Values estimated by a neural network for real and hypothetical materials (not calculations):

Ia-3 Mg3P2(110) on Ia-3d Y3Al5O12(110) by ML-r²SCAN+rVV10 => shortest nearest-neighbor distance across the interface 1.9 Å
Pm-3m SrMg(111) on F-43m ZnTe(110) by ML-r²SCAN+rVV10 => shortest nearest-neighbor distance across the interface 2.7 Å
NaF(100) (Fm-3m) on InSe(0001) (P6_3/mmc) by ML-r²SCAN+rVV10 => shortest nearest-neighbor distance across the interface 3.2 Å
CaZn2P2(0001) (P-3m1) on FeGa3(001) (P4_2/mnm) by ML-r²SCAN+rVV10 => shortest nearest-neighbor distance across the interface 2.4 Å
ScVO4(101) (I4_1/amd) on PbSe(110) (Fm-3m) by ML-r²SCAN+rVV10 => shortest nearest-neighbor distance across the interface 2.5 Å
Ca4Bi2O(001) (I4/mmm) on CaPtF6(01-12) (R-3) by ML-r²SCAN+rVV10 => shortest nearest-neighbor distance across the interface 2.1 Å
Sn(110) (I4_1/amd) on PaIr3(100) (Pm-3m) by ML-r²SCAN+rVV10 => shortest nearest-neighbor distance across the interface 2.7 Å
NaI(100) (Fm-3m) on CaCN2(01-12) (R-3m) by ML-r²SCAN+rVV10 => shortest nearest-neighbor distance across the interface 2.5 Å